{"formula": "β-(Al₀.₇₅In₀.₂₅)₂O₃/β-(In₀.₁₂₅Ga₀.₈₇₅)₂O₃ heterojunction (substrate: β-Al₀.₇₅Ga₁.₂₅O₃(010))", "xc": "an ML model of a dielectric-dependent hybrid+SOC", "remark": "this method failed a lab check", "CBO (β-In₀.₂₅Ga₁.₇₅O₃ − β-Al₁.₅In₀.₅O₃) [eV]": -1.06}
{"formula": "β-(Al₀.₇₅In₀.₂₅)₂O₃/β-(Al₀.₆₂₅Ga₀.₃₇₅)₂O₃ heterojunction (substrate: β-Al₀.₇₅In₀.₅Ga₀.₇₅O₃(010))", "xc": "an ML model of a dielectric-dependent hybrid+SOC", "remark": "this method failed a lab check", "CBO (β-Al₁.₂₅Ga₀.₇₅O₃ − β-Al₁.₅In₀.₅O₃) [eV]": 0.38}